ML estimates for real and hypothetical materials

amorphous Si54Hf46 oxide was studied in ML-r²SCAN with HSE06's shift (remark: a learned potential made the glass; this method failed a lab check), where its estimated optical gap E_opt from Tauc extrapolation equals 6.04 eV.

Within ML-r²SCAN, Ni4Si3As (space group P-6m2) is found to have an estimated VBM–CBM gap of 0.00 eV.

Within ML-r²SCAN+rVV10, NbGa3 (101) (I4/mmm) with an ErSb (100) (Fm-3m) overlayer (remark: this method failed a lab check) is found to have an ideal work of separation of 1.66 J m-2.

KTaO3/NaNb0.75Sb0.25O3 (substrate: SrTiO3(001)) was studied in an ML model of a dielectric-dependent hybrid + SOC (remark: this method failed a lab check), where its conduction band offset of the second layer with respect to the first layer equals -0.13 eV.

Al4ZnIr3Sc2 (space group P-4m2) was studied in ML-r²SCAN, where its free-carrier plasma frequency equals 4.35 eV.

PbFeCa2O6 (space group R3) was studied in ML-r²SCAN+U, where its estimated VBM–CBM gap equals 0.12 eV.

Within ML-r²SCAN+rVV10, AuZn (110) (Pm-3m) with a PbTiO3 (100) (P4mm) overlayer (remark: this method failed a lab check) is found to have an ideal work of separation of 1.03 J m-2.

Within ML-r²SCAN, the (01-12) surface of V2Se3 (space group R-3c) is found to have a H adsorption energy (r2SCAN) of 0.46 eV.

the HfTe2–PtS2 monolayer interface was studied in ML-r²SCAN+rVV10 with HSE06 band edges (remark: this method failed a lab check), where its Schottky barrier height for electrons equals 0.68 eV.

Within ML-r²SCAN, the Zr–Si antisite pair in benitoite-type ZrBaSi3O9 (charge: 0) is found to have a defect formation energy E_form of a closely spaced antisite pair of 3.32 eV.

Within ML-HSE06, the (110) surface plane of VNd7O4Se8 (space group Pbam) (from the bulk band edges) (remark: 4f levels left out) is found to have a valence band maximum below the vacuum level of 5.48 eV.

Within ML-HSE06, Mg2GaPN4 (space group Pmn21) is found to have an electronic part of the relative permittivity (ε_el) of 4.24.

Within ML-r²SCAN, the (021) surface of Mn2Be3SnB6S16 (space group C2/c) is found to have a valence band maximum below the vacuum level of 5.71 eV.

Li on Sr's site in SrLu2S4 (space group Cmcm) (in the growth that favours it most) was studied in ML-r²SCAN+rVV10 with HSE06 band edges (remark: further charges may be stable), where its defect formation energy at mid-gap equals 0.73 eV.

Within ML-r²SCAN, the Na–Nb antisite pair in NbNaO3 (space group R3c) (charge: 0) is found to have a defect formation energy E_form of a closely spaced antisite pair of 2.78 eV.

Within ML-r²SCAN, V_Te[0] in TiCrTe4 (space group C2/m) (tellurium chemical potential at its upper limit) is found to have a formation energy E_f of 1.24 eV.

MoSe2 (0001) (P6_3/mmc) with a ZnS (110) (F-43m) overlayer was studied in ML-r²SCAN+rVV10 (remark: this method failed a lab check), where its ideal work of separation equals 0.26 J m-2.

Dy on Sn's site in Sr5SnTe6 (space group C2/m) was studied in ML-HSE06 (remark: further charges may be stable; 4f levels left out), where its charge-state transition level (+1/0) referenced to the VBM equals 2.33 eV.

Within ML-r²SCAN, amorphous W24Al30Ti24Mo22 (remark: a learned potential made the glass) is found to have an E_form of 0.03 eV per atom.

Nb2GeC (space group P6_3/mmc) was studied in ML-r²SCAN, where its free-carrier plasma frequency equals 4.78 eV.

Li2ThSn2O6 (space group C2/m) was studied in ML-r²SCAN, where its m_e* equals 0.82 m_0.

Within ML-r²SCAN on a learned potential's paths, interstitial Cd diffusion in Cd4SeS3 (space group P-43m) (ion charge: 2, path: the easiest) is found to have a migration energy of 0.54 eV.

Co4Fe3Nb4Se3 (space group Im-3m) was studied in ML-r²SCAN+rVV10, where its bulk modulus equals 145 GPa.

WMo3Sr8O20 (space group P-31m) was studied in ML-HSE06, where its electronic part of the relative permittivity (ε_el) equals 3.98.

Ga3Co2Ca3 (space group C2/m) was studied in ML-r²SCAN, where its free-carrier plasma frequency equals 2.81 eV.

LaOs2 on AlGaN2(000-1) was studied in ML-r²SCAN, where its areal energy density of the interface equals 0.38 J m-2.

Within ML-r²SCAN+U, V4Al2Mg7Sr7O20 (space group R3) is found to have a bulk modulus of 121 GPa.

Se-As-Sn glass (31 at.% As and 20 at.% Sn, balance Se) was studied in ML-r²SCAN (remark: a learned potential made the glass), where its total dielectric constant (electronic + ionic) equals 21.0.

Within ML-r²SCAN with HSE06's shift, tellurium tungsten tantalum oxide glass (Te0.75W0.13Ta0.12O2.19) (remark: a learned potential made the glass; this method failed a lab check) is found to have an estimated optical gap E_opt from Tauc extrapolation of 3.58 eV.

V_O[0] in HgSn4Zn3O12 (space group P1) (oxygen chemical potential at its upper limit) was studied in ML-HSE06, where its formation energy E_f equals 2.72 eV.

The (0001) surface plane of Zr2Ti2N (space group R-3m) was studied in ML-r²SCAN+rVV10, where its surface energy per unit area equals 2.08 J m-2.

Mn10Si9Ni20Os (space group P-6m2) was studied in ML-r²SCAN, where its estimated VBM–CBM gap equals 0.00 eV.